K<sub>3</sub>RbHg<sub>2</sub>Ru<sub>2</sub>O<sub>8</sub> (space group C2/m) | ML-r²SCAN | spontaneous magnetization 0.000 T
CoAuAl (space group Cmcm) | ML-r²SCAN | spontaneous magnetization 0.000 T
Rh<sub>4</sub>Ir<sub>5</sub> (space group I4/mmm) | ML-r²SCAN | spontaneous magnetization 0.066 T
Rh<sub>2</sub>CoIn (space group P4/mmm) | ML-r²SCAN | spontaneous magnetization 0.607 T